Machine-learned estimates follow: all values approximate what the named method would give, and none is a calculation or measurement. Some random noise has been added.

For the pair binding energy (energy of the isolated neutral defects minus that of the neutral pair) for a complex of Nb on the Si sublattice and Au at an interstitial site at nearest-neighbour separation in SiGe, ordered as zinc blende (the real alloy is random), the estimated HSE06 value is 1.49 eV.
The work of adhesion (energy per area to part the interface into relaxed surfaces, leaving the impurity where the energy is lower) for an overlayer of Re(0001) on rutile-type TiO2(101) with a sheet density of 3.0e14 H atoms per cm² at the buried interface (remark: not checked against measurements), according to estimated r2SCAN, is about 1.3 J/m².
Based on estimated r2SCAN, the segregation energy (minimum dopant energy over interface sites minus its energy within the semiconductor) for the Cr interstitial at the interface of Si(001) with an overlayer of amorphous Sc0.9Al0.1O1.5 (remark: an idealized interface; a learned potential made the glass) is estimated at about 0.2 eV.
The estimated HSE06 result for the binding energy (neutral pair relative to its separate neutral parts, positive if bound) of a pair of adjacent defects in WSe2 (P63/mmc) comprising the Ag_i defect and Cu substituting for W is 1.56 eV.
For the In-on-La substitution and S substituting for O on neighbouring sites in hexagonal La2O3, estimated HSE06 gives the pair binding energy (energy of the isolated neutral defects minus that of the neutral pair) as 0.3 eV.
The predicted energy of segregation (dopant at the optimal interface site minus dopant in the semiconductor) for YNi (relaxed from COD 2106095) on Si(001) with a substitutional P atom at the interface (remark: an idealized interface), using estimated r2SCAN, is -0.63 eV.
The estimated HSE06 functional places the pair binding strength (energy by which the neutral pair lies below its separate neutral constituents) for germanium with the Ti-on-Ge substitution sitting right next to Li at an interstitial site at 0.7 eV.
Method: estimated r2SCAN+rVV10; property: relaxed separation work; structure: the interface between Cr(110) and niobium monoxide-type NbO(110) containing S at a coverage of 1/2 ML (remark: this method has passed no lab check, and failed one on pairs that react); value: 1.8 J/m².
The estimated HSE06 data give the pair binding strength (energy by which the neutral pair lies below its separate neutral constituents) for MgO (Fm-3m) containing Pd substituting for Mg and the Mg vacancy as nearest neighbours as 3.63 eV.
With the estimated HSE06 functional, the complex binding energy (sum of the two neutral formation energies minus that of the neutral pair) for substitutional B on the Ge site and substitutional Mn on the Si site on neighbouring sites in SiGe, ordered as zinc blende (the real alloy is random) works out to about 0.1 eV.
In estimated HSE06, the binding energy (drop in energy from two distant neutral defects to one neutral pair) associated with one La atom in place of a host Ti atom directly beside Ru occupying one Ti site in anatase TiO2 is 0.6 eV.
Property: segregation energy (minimum dopant energy over interface sites minus its energy within the semiconductor); system: a single B atom replacing Si located at the Si(110)/Pd boundary (remark: an idealized interface); estimated r2SCAN value: -0.83 eV.
In the estimated r2SCAN+rVV10 description of the Fe(110)/TiN(001) (rock salt structure) junction incorporating 5.6e14 atoms/cm² of Cl (remark: this method has passed no lab check, and failed one on pairs that react), the relaxed interfacial work of separation is 0.6 J/m2.
With exchange and correlation described by estimated HSE06, the pair binding energy for the nearest-neighbour pair of the V_Se defect and a single Y atom replacing Mo in monolayer MoSe2 (remark: all defects neutral) is 2.37 eV.
Within the estimated r2SCAN approximation, the dopant segregation energy (positive if the dopant prefers the semiconductor interior to every interface site) for an extra Nb atom between lattice sites at the interface of Hf5Ge3 on Si(110) (remark: an idealized interface) takes the value -3.1 eV.
If estimated r2SCAN is used for one Co atom in an interstitial position at the interface that Ge(001) forms with Ti5Ge3 (remark: an idealized interface), the resulting segregation energy (energy change on moving the dopant from inside the semiconductor to its most stable interface site) is -2.8 eV.
The estimated HSE06 value of the pair binding energy (neutral charge states, negative if unbound) for InP (F-43m) with the Co_i defect sitting right next to a single Ba atom replacing In is 1.9 eV.
